The numbers that follow are not calculations or measurements: all are machine-learned estimates of what the specified method would give. Some random noise has been added.

Result for Pt(111) on tetragonal zirconia-type HfO<sub>2</sub>(101) with a sheet density of 2.2e14 B atoms per cm² trapped beneath the film (remark: not checked against measurements), ML-r2SCAN meta-GGA level, work of separation (relaxed, with the impurity staying on whichever surface gives the lower energy): 1.3 J m⁻².
Note on P on O's site next to interstitial Ta in wurtzite ZnO (P63mc): binding energy (positive if they attract) (between neutral defects) with ML-HSE06 hybrid DFT is 2.5 eV.
For reference, the ML-r2SCAN meta-GGA interface segregation energy for Cd on Si(110) with the S_i defect at the interface (remark: an idealized interface) is -2.5 eV.
If you need the work of separation (relaxed, with the impurity staying on whichever surface gives the lower energy) for the W(110)-on-Sc<sub>2</sub>O<sub>3</sub>(110) interface carrying 5.9 atoms/nm² of Ti (remark: not checked against measurements), ML-r2SCAN meta-GGA gives 2.53 J m⁻².
The association energy (neutral pair from neutral constituents, positive if bound) obtained with ML-HSE06 hybrid DFT for Sc_{i}–Cr_{Ga} in gallium(III) antimonide is 1.23 eV.
For the Ni interstitial at the junction of ScNiSi (relaxed from COD 1523283) and Si(100) (remark: an idealized interface), the interface segregation energy (referenced to the dopant inside the semiconductor, negative if the best interface site attracts it) expected from ML-r2SCAN meta-GGA is -1.31 eV.
Method: ML-r2SCAN meta-GGA; property: interface segregation energy (referenced to the dopant inside the semiconductor, negative if the best interface site attracts it); structure: the Co interstitial at an interface site in the Hf/Si(100) stack (remark: an idealized interface); value: -2.62 eV.
The pair binding energy (neutral defects, > 0 is attractive) obtained with ML-HSE06 hybrid DFT for Be on Si's site next to Se on C's site in 3C-SiC (F-43m) is 4.1 eV.
Here the binding energy (positive if they attract) (between neutral defects) for the bromine–oxygen complex (Br(N)–O(N)) in β-trisilicon tetranitride (P6₃/m) is given by ML-HSE06 hybrid DFT as 1.3 eV.
The value we adopt for the ML-HSE06 hybrid DFT pair binding energy (isolated defects minus complex) for neutral defects of a vacancy of F next to O on F's site in CaF2 (Fm-3m) is 3.4 eV.
For the Pt_i defect at the LaGe/Si(110) interface (remark: an idealized interface), the bulk-to-interface segregation energy expected from ML-r2SCAN meta-GGA is about -2.5 eV.
The ML-HSE06 hybrid DFT result for the defect binding energy (pair and separate parts all uncharged, positive means bound) of the nearest-neighbour configuration of the Co-on-Mo substitution and the As_Mo substitutional defect in ML MoSe<sub>2</sub> is 1.2 eV.
ML-HSE06 hybrid DFT puts the binding energy E_b (positive if bound) for neutral pair from neutral constituents for the Na_Si–Au_Si center in silicon (Si) at about 1.4 eV.
At the ML-HSE06 hybrid DFT level, the vacancy-dopant cluster binding energy (amount by which the neutral cluster lies below all its isolated neutral parts) for a cluster of two Se and one Te substituted next to a vacancy in α-Ge is about 6.8 eV.
For the TaC (rock salt)/SiGe(100) heterointerface hosting Sc at an interstitial site (remark: an idealized interface), the solute segregation energy (energy with the dopant at its preferred interface site less that with it in the semiconductor) at the ML-r2SCAN meta-GGA level of theory is -2.30 eV.
In the case of an extra vanadium atom between lattice sites at an interface site in the VNi<sub>2</sub>/Ge(100) stack (remark: an idealized interface), the minimum segregation energy (interface minus semiconductor interior, at the most favourable site) from ML-r2SCAN meta-GGA is -2.67 eV.
The ML-r2SCAN meta-GGA data give the interfacial segregation energy (energy at the preferred interface site, taking the semiconductor interior as zero) for C occupying one Si site at the junction of W and Si(111) (remark: an idealized interface) as 0.61 eV.
